# Properties predicted by machine learning for possibly hypothetical materials

crystal & method & interfacial dipole [eV] \\
\hline
tetragonal LaOCl (001) on a ReO3-type ScF3 (110) substrate, lattice match 2 & ML-r2SCAN+rVV10 & -1.42 \\
tetragonal AlInP2 (100) [zincblende (110)] on an orthorhombic PtF4 (100) substrate & ML-r2SCAN+rVV10 & -3.69 \\